Provenance: each value below was estimated by a machine-learned model emulating the named method, and none was calculated or measured. Some random noise has been added.

When W(110) bonded to TaN(10-10) (tungsten carbide structure) with P at an areal density of 14.2 nm^-2 in between (remark: this method has passed no lab check, and failed one on pairs that react) is treated with estimated r2SCAN+rVV10, the impurity-modified work of separation is 0.5 J/m².
Based on estimated r2SCAN+rVV10, the work of separation for Ni(111) on baddeleyite-type HfO2(001) with Mg at a coverage of 2/3 ML between them (remark: this method failed a lab check: a work of adhesion's change between two substrates) is estimated at 1.5 J/m².
For reference, the estimated r2SCAN interfacial work of separation (both surfaces relaxed, impurity retained by the one that binds it more strongly) for the Re(0001)/Ta-ended CuAl2-type Ta2B(001) stack with 2.0 atoms/nm² of B between the layers (remark: not checked against measurements) is 5.2 J/m2.
Result for Cu(111) on orthorhombic perovskite-type NaTaO3(010) with 0.80 ML of N where the two meet (remark: this method failed a lab check: a work of adhesion's change between two substrates), estimated r2SCAN+rVV10 level, relaxed work of separation (cost per unit area of detaching the film, with the impurity on the more favourable face): about 0.27 J/m².
